Estimates, from a fitted model

# ML-estimated band gap [electron volts]; ML-estimated modulus of elasticity [GPa]; ML-estimated average volume per atom [Å³]
Na6MgSe4 2.8 37 25.2
CuBi0.46La0.54SCl2 1.8 52 22.6
K6V0.6Nb3.4S25 1.8 27 24.6
Cu2P2Se6Sn 1.5 38 23.4
Fe3InO9Zn3 2.0 170 11.06
Ba1.98Sr0.02Zn0.2B2S5.2 3.5 42 23.8
CuF11KZr2 4.2 52 14.53
Cu6.97Co0.03GeSe5I 1.3 59 20.1
Ge0.03Pb0.97Se0.95S0.05 0.25 66 28.4
Ba6K2Mn2O17Ru2 1.2 110 15.15
Al2MgSe4 3.5 58 23.8
H2S13Ti6 0.71 61 18.70
Sb2S1.92Se1.08 1.4 39 25.4
CsSc0.1Al0.9Cl4 6.1 14 32.0
Cs2OsI0.3Br5.7 1.4 14 34.5
CaNbS0.05NO1.95 2.1 200 12.69
HfHo2S4Te 1.2 80 23.7
HoNaP2S10Sr3 3.1 50 23.7
AsSCl 2.7 22 24.9
Sn3MoO6 2.3 45 16.58
Y0.796Zn0.0159Sc0.1831Eu0.005PO4 [I41/amd] 7.4 160 11.95
RhSbTi 1.4 150 18.61
In0.47Al0.3As0.53P0.7 1.0 80 21.9
CsTe0.09Mg0.91Cl3 5.9 28 28.5
GaP0.88As0.12 2.1 130 20.5
TlSbP0.12Se1.88 1.2 24 28.9
La3Ga0.85In0.15CuSe7 1.9 71 25.5
O7SiV2 2.7 90 13.22
AgGaTe1.97S0.03 1.3 47 29.5
Al2ZnTe3.6S0.4 2.4 55 29.2
Bi2O2S3Sr2 [#14] 1.8 61 22.8
Ba0.04SPb0.96 [#225] 0.49 73 26.5